Estimated by a model fitted to DFT

ferroelectric orthorhombic HfO2, S_{O}-F_{O} complex | ML-estimated DFT-HSE06 | Eb for F_{O}⁺ + S_{O}⁴⁺ → (F_{O}-S_{O})⁵⁺ (positive if bound) -0.44 eV
monoclinic ZrO2, Mn_{i}-Mg_{Zr} complex | ML-estimated DFT-HSE06 | Eb for Fermi energy at the conduction band edge (positive if bound) 0.01 eV
theta-Al2O3, Be_{i}-Nb_{Al} complex | ML-estimated DFT-HSE06 | Eb for Nb_{Al}⁰ + Be_{i}²⁺ → (Nb_{Al}-Be_{i})²⁺ (positive if bound) 0.46 eV
tetragonal SrTiO3, Zr_{Ti}-Sn_{Sr} complex | ML-estimated DFT-HSE06 | Eb for Fermi level at the host's own trapped hole's level (positive if bound) -0.02 eV
low quartz (SiO2), Li_{Si}-As_{O} complex | estimated DFT-HSE06 | Eb for neutral pair from neutral constituents (positive if bound) 7.44 eV
4H-SiC, Si_{C}-As_{C} complex | ML-predicted DFT-HSE06 | Eb for As_{C}⁺ + Si_{C}⁰ → (As_{C}-Si_{C})⁺ (positive if bound) -0.07 eV
InGaZnO4 (indium gallium zinc oxide) (P2/m), Be_{i}-Si_{Zn} complex, ordered alloy phase | ML-estimated DFT-HSE06 | Eb for neutral pair from neutral constituents (positive if bound) -0.75 eV
wurtzite GaN (P63mc), Zr on Ga's site next to interstitial Fe | surrogate DFT-HSE06 | Eb for Fermi energy at the valence band edge (positive if bound) -1.03 eV
C-type Y2O3, F_{O}-Cl_{O} complex | surrogate DFT-HSE06 | Eb for neutral pair from neutral constituents (positive if bound) 0.62 eV
C (Fd-3m), Mg on C's site next to interstitial O | ML-DFT-HSE06 | Eb for neutral pair from neutral constituents (positive if bound) 4 eV
zinc-blende BN, Zr_{B}-Se_{N} complex | ML-predicted DFT-HSE06 | Eb for Fermi energy at the conduction band edge (positive if bound) 1.88 eV
beta-Si3N4 (P63/m), Fe on Si's site next to a vacancy of N | surrogate DFT-HSE06 | Eb for Fe_{Si}⁻ + Vac_{N}⁰ → (Fe_{Si}-Vac_{N})⁻ (positive if bound) 2.55 eV